Rough figures, taken from calculations and perturbed at random.

This section concerns O-vacancy-assisted migration of O-site F in LiTaO3 (R3c, No. 161, rhombohedral, singly positive), whose highest saddle-point energy for solute jumps in approximate HSE06 is about 2.32 eV.
Within approximate r2SCAN (Ansatz, relaxing), the average segregation energy per defect for a Σ3(111) grain boundary in Cu with C in hole 2 and C in hole 3 and its roomy atom taken out and its tight atom taken out, in a 3-fold cell comes to -0.99 eV.
We consider the Ru (10-11) GB with O interstitials at sites 1 and 2, for which the approximate r2SCAN (Ansatz, on a learned potential's structure, cutoff ev: 700, mesh ang: 32) average segregation energy per defect is -1.65 eV.
Estimated work of adhesion W_adh for rigid separation for monolayer GaSe on Ti(11-20) (remark: the sheet didn't stay whole) (approximate r2SCAN+rVV10): 4.9 J/m2.
In approximate HSE06, the metastable transition level ε(+/2+) measured down from the CBM associated with N on the O site next to Li on the Zn site (N_O–Li_Zn) in B4 ZnO (remark: the host may rearrange around Li_Zn–N_O(+2)) is 1.69 eV.
We consider InP/CdS on InP(110) (remark: this method failed a lab check: barrier for electrons), for which the approximate HSE06 + SOC conduction-band offset (CdS minus InP) is -0.09 eV.
For Zn on the Ga site next to Be on the Ga site (Zn_Ga–Be_Ga) in CuAu-I ordered InGaAs2 (alloy in an ordered configuration), the association energy (isolated defects minus complex) for EF = Ev + Eg/2 expected from approximate HSE06 is -0.44 eV.
The short answer is that the approximate HSE06 transition level ε(3+/5+) measured down from the CBM for N on the O site next to Hf on the In site (N_O–Hf_In) in bixbyite In2O3 (Ia-3, No. 206) (remark: Hf_In–N_O(+5) has rearranged away from the named sites; Hf_In–N_O(+5) may not be converged; Hf_In–N_O(+3) has rearranged away from the named sites) is 1.89 eV.
Question: For a Ga substitutional next to an Al substitutional (Ga_Si–Al_Si) in diamond cubic Si, what is the ΔE relative to the closest pair (lowest found, q = -2, d = 4.52 Å) in approximate r²SCAN? Answer: -0.34 eV.
Going by approximate HSE06, the association energy (isolated defects minus complex) for neutral defects for Y on the Sn site next to Na on the Sn site (Y_Sn–Na_Sn) in romarchite (SnO) should be about 0.86 eV.
